Machine-learning estimates, not calculations

According to surrogate HSE06, an aluminum substitutional on hafnium complexed with a nitrogen interstitial defect (Al_Hf–N_i) in ferroelectric orthorhombic hafnium oxide (remark: shallow levels aren't counted) has a (+1/0) defect level above the top of the valence band of 2.56 eV.
According to surrogate HSE06, a niobium substitutional on calcium complexed with a hydrogen interstitial defect (Nb_Ca–H_i) in alpha-calcium fluoride (remark: shallow levels aren't counted) has a (-1/-2) defect level above the top of the valence band of 9.17 eV.
At the surrogate HSE06 level, silicon on the carbon site complexed with a strontium substitutional on carbon (Si_C–Sr_C) in 4H-silicon carbide (space group No. 186) (remark: shallow levels aren't counted) shows a (-1/-2) defect level above the top of the valence band of 2.53 eV.
At the estimated HSE06 level, a manganese interstitial defect complexed with a manganese interstitial defect (Mn_i–Mn_i) in monoclinic zirconia (space group No. 14) (remark: shallow levels aren't counted) shows a (+6/+4) defect level above the top of the valence band of 1.5 eV.
At the ML-estimated HSE06 level, a phosphorus substitutional on lanthanum complexed with the lanthanum vacancy (P_La–V_La) in hexagonal lanthanum oxide (space group No. 164) (remark: shallow levels aren't counted) shows a (-5/-6) defect level above the top of the valence band of 5.3 eV.
At the ML-predicted HSE06 level, a beryllium substitutional on zirconium complexed with an yttrium substitutional on silicon (Be_Zr–Y_Si) in zircon (ZrSiO4) (remark: shallow levels aren't counted) shows a (-2/-3) defect level above the top of the valence band of 2.38 eV.
According to estimated HSE06, In on Al's site next to W on Al's site in wurtzite AlN (space group P63mc) (remark: shallow levels aren't counted) has an acceptor ionization energy (0/-1) of 4.82 eV.
According to ML-HSE06, a manganese substitutional on gallium complexed with a potassium interstitial defect (Mn_Ga–K_i) in wurtzite gallium nitride (space group No. 186) (remark: shallow levels aren't counted) has a (+2/+1) defect level above the top of the valence band of 0.41 eV.
According to ML-estimated HSE06, a titanium substitutional on gallium complexed with a native gallium interstitial (Ti_Ga–Ga_i) in beta-gallium oxide (remark: shallow levels aren't counted) has a (+3/+1) defect level above the top of the valence band of 3.63 eV.
At the ML-predicted HSE06 level, a phosphorus substitutional on silicon complexed with a sulfur substitutional on oxygen (P_Si–S_O) in quartz (silica) (space group No. 154) (remark: shallow levels aren't counted) shows a (+2/+1) defect level above the top of the valence band of 0.02 eV.
At the ML-HSE06 level, interstitial Be next to interstitial O in HfZrO4 (space group Pc) (an ordered alloy) (remark: shallow levels aren't counted) shows a (0/-2) defect level above the top of the valence band of 4.74 eV.
At the ML-predicted HSE06 level, Ge on Si's site next to Y on Si's site in diamond cubic Si (space group Fd-3m) (remark: shallow levels aren't counted) shows an acceptor ionization energy (0/-1) of 0.56 eV.
According to surrogate HSE06, arsenic at a substitutional site complexed with a chlorine interstitial defect (As_C–Cl_i) in cubic carbon (space group No. 227) (remark: shallow levels aren't counted) has an acceptor ionization energy (0/-1) of 5.1 eV.
At the ML-predicted HSE06 level, a titanium substitutional on gallium complexed with the gallium vacancy (Ti_Ga–V_Ga) in cubic gallium arsenide (remark: shallow levels aren't counted) shows an acceptor ionization energy (0/-1) of 0.19 eV.
According to ML-estimated HSE06, a germanium substitutional on titanium complexed with a silicon substitutional on titanium (Ge_Ti–Si_Ti) in rutile titanium dioxide (remark: shallow levels aren't counted) has a (+1/0) defect level above the top of the valence band of 0.36 eV.
According to ML-HSE06, a zirconium substitutional on indium complexed with a carbon interstitial defect (Zr_In–C_i) in cubic indium oxide (remark: shallow levels aren't counted) has a (+5/+3) defect level above the top of the valence band of 1.3 eV.
At the ML-estimated HSE06 level, an aluminum substitutional on germanium complexed with a fluorine interstitial defect (Al_Ge–F_i) in quartz-type germanium dioxide (remark: shallow levels aren't counted) shows a (+1/0) defect level above the top of the valence band of 0.56 eV.
At the ML-predicted HSE06 level, a carbon substitutional on aluminum complexed with a carbon interstitial defect (C_Al–C_i) in sapphire (alumina) (remark: shallow levels aren't counted) shows a (+2/+1) defect level above the top of the valence band of 2.67 eV.